Estimated by a model fitted to DFT

crystal  space group  case  method  remark  result
α-quartz SiO2  P3221  Nb on Si's site next to Y on Si's site  estimated HSE  shallow levels aren't counted  acceptor ionization energy (0/-1) 5.56 eV
IGZO (InGaZnO4)  P2/m  arsenic-nitrogen pair (As_Ga–N_O), ordered alloy  estimated HSE  shallow levels aren't counted  (+2/+1) thermodynamic transition level above the valence band edge 0.65 eV
theta-aluminum oxide  -  yttrium-vacancy pair (Y_Al–v_O)  ML-predicted HSE  shallow levels aren't counted  (+2/0) thermodynamic transition level above the valence band edge 3.39 eV
2H-tungsten disulfide  P6_3/mmc  rhenium-copper pair (Re_W–Cu_i)  surrogate HSE  shallow levels aren't counted  (+1/0) thermodynamic transition level above the valence band edge 0.73 eV
zinc oxide (ZnO)  -  silver-copper pair (Ag_Zn–Cu_i)  ML-predicted HSE  shallow levels aren't counted  (+1/0) thermodynamic transition level above the valence band edge 1.39 eV
bromellite (beryllium oxide)  -  vacancy-iron pair (v_Be–Fe_i)  ML-estimated HSE  shallow levels aren't counted  (-2/-4) thermodynamic transition level above the valence band edge 9.48 eV
silicon (Si)  -  bismuth-potassium pair (Bi_Si–K_i)  ML-HSE  shallow levels aren't counted  (+2/0) thermodynamic transition level above the valence band edge 0.91 eV
monoclinic gallium(III) oxide  -  aluminum-molybdenum pair (Al_Ga–Mo_Ga)  ML-predicted HSE  shallow levels aren't counted  (+3/+2) thermodynamic transition level above the valence band edge 1.32 eV
wurtzite AlN  P63mc  Mo on Al's site next to interstitial N  surrogate HSE  shallow levels aren't counted  (+2/+1) thermodynamic transition level above the valence band edge 1.41 eV
romarchite (tin monoxide)  -  carbon-gallium pair (C_O–Ga_Sn)  ML-predicted HSE  shallow levels aren't counted  (+3/-1) thermodynamic transition level above the valence band edge 0.6 eV
monoclinic hafnia  P2_1/c  complex of carbon at the oxygen position and vanadium at an interstitial site  surrogate HSE  shallow levels aren't counted  (+7/+6) thermodynamic transition level above the valence band edge 1.71 eV
cubic diamond (carbon)  -  vacancy-fluorine pair (v_C–F_i)  ML-predicted HSE  shallow levels aren't counted  (+1/0) thermodynamic transition level above the valence band edge 0.82 eV